# Approximate values from a learned model for possibly hypothetical materials (not simulated directly)

| Crystal | Symmetry | Functional | Remark | Estimated onset above band gap [eV] |
|---|---|---|---|---|
| SmGe2B28 | P1 | ML-r²SCAN shifted to the HSE06 gap | 4f levels left out | 0.380 |
| Na2MgCl4 | Pbam | ML-r²SCAN shifted to the HSE06 gap | - | 0.089 |
| C11H4O3S2 | P21 | ML-r²SCAN+rVV10 shifted to the HSE06 gap | - | 0.048 |
| Na3PdAuO4 | Cmc21 | ML-r²SCAN shifted to the HSE06 gap | - | 0.268 |